Estimates from a network trained on simulations (not simulated directly).

VZrMoRh [P4mm] | ML-r2SCAN meta-GGA | elastic constant (C11) 308 GPa
CuPaS<sub>3</sub> [Pnma] | ML-r2SCAN meta-GGA | elastic constant (C11) 106 GPa